| compound | functional | remark | n-type barrier height [eV] |
|---|---|---|---|
| Pd2Si(0001)/Sc2Te3(001) interface | ML-r²SCAN+rVV10 with HSE06 band edges | this method failed a lab check | 0.23 |
| Fm-3m ThN(100) on Pnma SrCaSn(001) | ML-r²SCAN+rVV10 with HSE06 band edges | this method failed a lab check | 0.29 |
| Al(100)/In2Ge2O7(010) interface | ML-r²SCAN+rVV10 with HSE06 band edges | this method failed a lab check | -0.17 |
| NiS(10-11)/CuAlS2(110) interface | ML-r²SCAN+rVV10 with HSE06 band edges | this method failed a lab check | 2.06 |
| I4/mmm MoSi2(110) on R-3m RbYS2(0001), fit 2 | ML-r²SCAN+rVV10 with HSE06 band edges | this method failed a lab check | 2.92 |
| V(100)/BaSnO3(100) interface, coincidence cell 2 | ML-r²SCAN+rVV10 with HSE06 band edges | this method failed a lab check | -0.77 |
| R-3m SrSn2As2(0001) on P3121 GaPO4(0001) | ML-r²SCAN+rVV10 with HSE06 band edges | this method failed a lab check | 2.27 |
| Pm-3m FeRh(100) on F-43m VFeSb(110), fit 2 | ML-r²SCAN+rVV10 with HSE06 band edges | this method failed a lab check | 0.69 |
| PdCoO2(0001)/triclinic HfZrO4(001) [baddeleyite (001)] interface | ML-r²SCAN+rVV10 with HSE06 band edges | this method failed a lab check | 1.85 |
| R-3m LiPb(11-20) on Fd-3m ZnCr2O4(110) | ML-r²SCAN+rVV10 with HSE06 band edges | this method failed a lab check | 1.88 |
| Au(100)/ilmenite-type CaSnO3(10-14) interface | ML-r²SCAN+rVV10 with HSE06 band edges | this method failed a lab check | 1.76 |
| ZrB2(0001)/BeO(0001)A interface | ML-r²SCAN+rVV10 with HSE06 band edges | this method failed a lab check | 4.50 |